Neural-network predictions for real and hypothetical materials (not calculations).

[ML-DFT-r2SCAN] Sc4AgPt2In in R-3m: total density of states (TDOS) at E_F = 0.57 per eV per atom
[ML-r²SCAN+rVV10] orthorhombic Bi₂GaPr₅ in Pnma, No. 62: total density of states (TDOS) at E_F = 0.6 per eV per atom